{"formula": "Sc3AgSiO7", "sg": "P6_3", "case": "O on the Si site, in the growth that favours it most", "xc": "ML-r²SCAN with HSE06 band edges", "remark": "further charges may be stable", "formation energy with the Fermi level at midgap [eV]": 4.29}
{"formula": "Al4C2SeS", "sg": "I-4", "case": "substitutional Mg impurity at the C site, in the growth that favours it most", "xc": "ML-r²SCAN with HSE06 band edges", "remark": "further charges may be stable", "formation energy with the Fermi level at midgap [eV]": 3.59}
{"formula": "Sr2ScGaS5", "sg": "Cmc2_1", "case": "substitutional Li impurity at the Sr site, in the growth that favours it most", "xc": "ML-r²SCAN with HSE06 band edges", "remark": "further charges may be stable", "formation energy with the Fermi level at midgap [eV]": 0.48}
{"formula": "Ag2HgGeTeS3", "sg": "Cm", "case": "interstitial F atom", "xc": "an ML model of the study of a defect (r²SCAN+rVV10, against HSE06's band edges)", "remark": "further charges may be stable", "mid-gap defect formation energy in the most favourable chemical-potential limit [eV]": 0.84}
{"formula": "Ag2CdGeSe4", "sg": "I-42m", "case": "Ge on the Cd site, in the growth that favours it most", "xc": "ML-r²SCAN+rVV10 with HSE06 band edges", "remark": "further charges may be stable", "formation energy with the Fermi level at midgap [eV]": 0.75}
{"formula": "Zr3SiO8", "sg": "I-42m", "case": "substitutional N impurity at the O site, in the growth that favours it most", "xc": "ML-r²SCAN with HSE06 band edges", "remark": "further charges may be stable", "formation energy with the Fermi level at midgap [eV]": 1.40}
{"formula": "Zn2Sc2O5", "sg": "R3m", "case": "substitutional N impurity at the O site, in the growth that favours it most", "xc": "ML-r²SCAN with HSE06 band edges", "remark": "further charges may be stable", "formation energy with the Fermi level at midgap [eV]": 2.08}
{"formula": "InGa2AlSe6", "sg": "C2/c", "case": "substitutional Si impurity at the Ga site, in the growth that favours it most", "xc": "ML-r²SCAN+rVV10 with HSE06 band edges", "remark": "further charges may be stable", "formation energy with the Fermi level at midgap [eV]": 0.11}
{"formula": "shandite-type Co3InSnS2", "case": "substitutional Ti impurity at the S site, in the growth that favours it most", "xc": "ML-r²SCAN with HSE06 band edges", "remark": "further charges may be stable", "formation energy with the Fermi level at midgap [eV]": 2.63}
{"formula": "FeAs4", "sg": "C222_1", "case": "interstitial H atom, in the growth that favours it most", "xc": "ML-r²SCAN with HSE06 band edges", "remark": "further charges may be stable", "formation energy with the Fermi level at midgap [eV]": 1.26}
{"formula": "HgPuV2O8", "sg": "C2/m", "case": "interstitial B", "xc": "an ML model of the study of a defect (r²SCAN, against HSE06's band edges)", "remark": "further charges may be stable", "mid-gap defect formation energy in the most favourable chemical-potential limit [eV]": 1.32}
{"formula": "SiTiO4", "sg": "P2_1", "case": "O vacancy defect, in the growth that favours it most", "xc": "ML-r²SCAN with HSE06 band edges", "remark": "further charges may be stable", "formation energy with the Fermi level at midgap [eV]": 1.35}
{"formula": "Ag3PSe4", "sg": "Pmn2_1", "case": "substitutional Sr impurity at the Ag site, in the growth that favours it most", "xc": "ML-r²SCAN with HSE06 band edges", "remark": "further charges may be stable", "formation energy with the Fermi level at midgap [eV]": 1.27}
{"formula": "MgZnSe2", "sg": "P-4m2", "case": "substitutional Ni impurity at the Zn site", "xc": "an ML model of the study of a defect (r²SCAN+rVV10, against HSE06's band edges)", "remark": "further charges may be stable", "mid-gap defect formation energy in the most favourable chemical-potential limit [eV]": 0.63}
{"formula": "Mg2HgZnSe4", "sg": "I-42m", "case": "substitutional Al impurity at the Mg site, in the growth that favours it most", "xc": "ML-r²SCAN+rVV10 with HSE06 band edges", "remark": "further charges may be stable", "formation energy with the Fermi level at midgap [eV]": -0.22}
{"formula": "Ca4MgSi2N6", "sg": "Fddd", "case": "Li on Mg's site, in the growth that favours it most", "xc": "ML-r²SCAN with HSE06 band edges", "remark": "further charges may be stable", "formation energy with the Fermi level at midgap [eV]": 0.23}
{"formula": "Sr3InRhO6", "sg": "R-3c", "case": "substitutional S impurity at the O site, in the growth that favours it most", "xc": "ML-r²SCAN with HSE06 band edges", "remark": "further charges may be stable", "formation energy with the Fermi level at midgap [eV]": 2.50}
{"formula": "CuP10", "sg": "P-1", "case": "O on P's site, in the growth that favours it most", "xc": "ML-r²SCAN+rVV10 with HSE06 band edges", "remark": "further charges may be stable", "formation energy with the Fermi level at midgap [eV]": 1.92}
{"formula": "zinc germanium phosphide", "sg": "P2_1/m", "case": "substitutional B impurity at the Ge site", "xc": "an ML model of the study of a defect (r²SCAN, against HSE06's band edges)", "remark": "further charges may be stable", "mid-gap defect formation energy in the most favourable chemical-potential limit [eV]": 0.88}
{"formula": "InSe2", "sg": "C2/m", "case": "substitutional Tl impurity at the In site", "xc": "an ML model of the study of a defect (r²SCAN+rVV10, against HSE06's band edges, with one trapped carrier's self-interaction removed)", "remark": "further charges may be stable", "mid-gap defect formation energy in the most favourable chemical-potential limit [eV]": 0.55}
{"formula": "In4SnS7", "sg": "Pc", "case": "S on the Sn site, in the growth that favours it most", "xc": "ML-r²SCAN with HSE06 band edges", "remark": "further charges may be stable", "formation energy with the Fermi level at midgap [eV]": 1.76}
{"formula": "Lu5GaS9", "sg": "P-1", "case": "Mg on Ga's site, in the growth that favours it most", "xc": "ML-r²SCAN with HSE06 band edges", "remark": "further charges may be stable", "formation energy with the Fermi level at midgap [eV]": 0.78}
{"formula": "Mg2ZnSe2S", "sg": "Cmc2_1", "case": "substitutional N impurity at the S site, in the growth that favours it most", "xc": "ML-r²SCAN with HSE06 band edges", "remark": "further charges may be stable", "formation energy with the Fermi level at midgap [eV]": 1.47}
{"formula": "BaBe2Ge2O7", "sg": "Pmn2_1", "case": "substitutional F impurity at the O site, in the growth that favours it most", "xc": "ML-r²SCAN with HSE06 band edges", "remark": "further charges may be stable", "formation energy with the Fermi level at midgap [eV]": 0.66}
{"formula": "AgMgPS4", "sg": "Pna2_1", "case": "P on the Ag site, in the growth that favours it most", "xc": "ML-r²SCAN+rVV10 with HSE06 band edges", "remark": "further charges may be stable", "formation energy with the Fermi level at midgap [eV]": 2.33}
{"formula": "InAlSb2", "sg": "R3m", "case": "substitutional Si impurity at the Al site, in the growth that favours it most", "xc": "ML-r²SCAN+rVV10 with HSE06 band edges", "remark": "further charges may be stable", "formation energy with the Fermi level at midgap [eV]": 0.98}
{"formula": "calcium orthostannate", "sg": "Pbam", "case": "substitutional Mn impurity at the Ca site, in the growth that favours it most", "xc": "ML-r²SCAN with HSE06 band edges", "remark": "further charges may be stable", "formation energy with the Fermi level at midgap [eV]": 0.13}
{"formula": "GaIr2P2", "sg": "P3_221", "case": "substitutional O impurity at the P site, in the growth that favours it most", "xc": "ML-r²SCAN with HSE06 band edges", "remark": "further charges may be stable", "formation energy with the Fermi level at midgap [eV]": 2.77}
{"formula": "Li4SrP2", "sg": "R-3m", "case": "substitutional Mg impurity at the Li site, in the growth that favours it most", "xc": "ML-r²SCAN with HSE06 band edges", "remark": "further charges may be stable", "formation energy with the Fermi level at midgap [eV]": -0.06}
{"formula": "SrMgBiBr", "sg": "P4/nmm", "case": "Br vacancy defect, in the growth that favours it most", "xc": "ML-r²SCAN+rVV10 with HSE06 band edges", "remark": "further charges may be stable", "formation energy with the Fermi level at midgap [eV]": 0.77}
{"formula": "LiNbS2", "sg": "P63/mmc", "case": "interstitial Mg", "xc": "an ML model of the study of a defect (r²SCAN+rVV10, against HSE06's band edges)", "remark": "further charges may be stable", "mid-gap defect formation energy in the most favourable chemical-potential limit [eV]": 3.17}
{"formula": "K3ReN3", "sg": "P2_1/c", "case": "interstitial H atom", "xc": "an ML model of the study of a defect (r²SCAN, against HSE06's band edges)", "remark": "further charges may be stable", "mid-gap defect formation energy in the most favourable chemical-potential limit [eV]": 1.29}